Please note that all values here are machine-learned estimates of the indicated method's results, not actual calculations or measurements. Some random noise has been added.

Note that the surrogate r²SCAN+rVV10 relaxed separation work for RuAl (110) bonded to Re-ended ReB2 (0001) (rhenium diboride type) with 1.2e15 chromium atoms per square centimetre in between (remark: this method has passed no lab check, and failed one on pairs that react) is about 4.6 J/m^2.
What does surrogate r²SCAN give for the interfacial dopant segregation energy of ruthenium at an interstitial site at the interface of Si (110) with an overlayer of Nb3Sn (relaxed from COD 1523423) (remark: an idealized interface)? -3.8 eV.
For the work of separation after relaxation for RuAl (110) on TaB (111) (CrB type) with 1.3e15 hydrogen atoms per square centimetre trapped beneath the film (remark: not checked against measurements), the surrogate r²SCAN value is 2.10 J/m^2.
For a system consisting of interstitial silver in the interfacial region of TiAl (L10)/Si (111) (remark: an idealized interface), the surrogate r²SCAN interface segregation energy is -1.7 eV.
With surrogate r²SCAN, the segregation energy per atom (most stable interface position minus a position inside the semiconductor) for magnesium on the Ge sublattice at an interface site in the Ru/Ge (110) stack (remark: an idealized interface) is about -1.9 eV.
The surrogate r²SCAN value of the relaxed work of separation (impurity left on the energetically preferred surface) for an interface holding nitrogen at a coverage of 0.62 ML between Cr (110) and ZrO2 (111) (baddeleyite structure) (remark: not checked against measurements) is 0.9 J/m^2.
Evaluating the pair stabilization energy (energy saved by combining two neutral defects into a neutral complex) for the aluminum-on-Te substitution and an adsorbed chromium atom in adjacent positions in the 1L MoTe2 lattice with surrogate HSE06 gives 1.6 eV.
Evaluating the binding energy of the complex for neutral defects (isolated defects minus complex) for the carbon-palladium pair (C_Ge–Pd_i) in α-Ge with surrogate HSE06 gives about 0.37 eV.
We report the surrogate HSE06 binding energy Eb (positive if bound) for neutral pair from neutral constituents for a complex of a Cr substitutional on B and the Zr interstitial in BN (F-43m) as 2.97 eV.
When a Ru_Si-Scᵢ pair in diamond cubic Si is treated with surrogate HSE06, the association energy (neutral pair from neutral constituents, energy cost of separating the pair) is about 1.9 eV.
Estimated segregation energy per dopant atom for tellurium substituting for Ge at the junction of MgGa2 and Ge (001) (remark: an idealized interface) (surrogate r²SCAN): -1.5 eV.
What does surrogate HSE06 give for the binding energy E_b for neutral pair from neutral constituents (energy cost of separating the pair) of the complex formed by a C interstitial defect and Ca incorporated on the B sublattice in cubic BAs? 1.8 eV.
In this work, the segregation energy for germanium substituting for Si at the Si (111) face beneath a layer of Al (remark: an idealized interface) at the surrogate r²SCAN level is -0.04 eV.
If surrogate HSE06 is used for a cobalt–nitrogen defect pair (Coᵢ–N_Si) in zinc-blende GeSi (F4̄3m, chemically ordered alloy), the resulting binding energy of the complex (neutral defects, > 0 is attractive) is 1.3 eV.
For Pt (001) bonded to TeO2 (101) (paratellurite type) with carbon at an areal density of 4.6 nm^-2 in between (remark: not checked against measurements), the surrogate r²SCAN relaxed work of separation (impurity left on the energetically preferred surface) is 0.2 J/m^2.
The surrogate r²SCAN data give the separation energy per unit area (after relaxation, impurity kept on the side that minimizes the energy) for a film of Os (0001) on HfO2 (101) (tetragonal zirconia structure) with 6.7 boron atoms per square nanometre at the interface (remark: not checked against measurements) as about 2.0 J/m^2.
Checked the surrogate HSE06 association energy (energy cost of separating the pair) for neutral pair from neutral constituents for a pair made of C on a lattice site and Y on a lattice site in elemental silicon (Si) and got 1.6 eV.
The surrogate r²SCAN prediction for the segregation energy per dopant atom of the amorphous Hf0.9Si0.1O1.45N0.36/SiGe (001) heterointerface hosting nitrogen at an interstitial site (remark: an idealized interface; a learned potential made the glass) is -1.71 eV.
